Task: estimate the ML-r²SCAN with HSE06 band edges result for YNi on AlGaAs2(110) (remark: this method failed a lab check).
Answer: n-SBH 0.71 eV

Task: estimate the ML-r²SCAN with HSE06 band edges result for the TiAl3–GaAs (100) interface (remark: this method failed a lab check).
Answer: n-SBH 0.44 eV

Q: What does ML-r²SCAN with HSE06 band edges give for the Sc2Pt–Si (100) interface, with interfacial S (remark: this method failed a lab check)?
A: The n-SBH is 0.18 eV.

Q: What does ML-r²SCAN with HSE06 band edges give for the BeCo–4H-SiC (000-1) interface (remark: this method failed a lab check)?
A: The n-SBH is 1.17 eV.

Task: estimate the ML-r²SCAN with HSE06 band edges result for the TiCu–Si (100) interface, with interfacial Al (remark: this method failed a lab check).
Answer: n-SBH 0.38 eV

Q: What does ML-r²SCAN with HSE06 band edges give for YGa on InGaP2(001) (remark: this method failed a lab check)?
A: The n-SBH is 0.57 eV.

Q: What does ML-r²SCAN with HSE06 band edges give for the TaPd3–AlAs (110) interface (remark: this method failed a lab check)?
A: The n-SBH is 0.87 eV.

Task: estimate the ML-r²SCAN with HSE06 band edges result for the LaZn5–c-BN (110) interface (remark: this method failed a lab check).
Answer: n-SBH 2.22 eV

Task: estimate the ML-r²SCAN with HSE06 band edges result for the Sc3In–InGaAs2 (001) interface (remark: this method failed a lab check).
Answer: n-SBH -0.34 eV

Task: estimate the ML-r²SCAN with HSE06 band edges result for the Ti5Sn3–AlN (0001) interface (remark: this method failed a lab check).
Answer: n-SBH 2.16 eV

Task: estimate the ML-r²SCAN with HSE06 band edges result for Er3Si5 on c-BN(110) (remark: this method failed a lab check; 4f levels left out).
Answer: n-SBH 2.63 eV

Task: estimate the ML-r²SCAN with HSE06 band edges result for La2Ni3 on AlGaN2(10-10) (remark: this method failed a lab check).
Answer: n-SBH 1.94 eV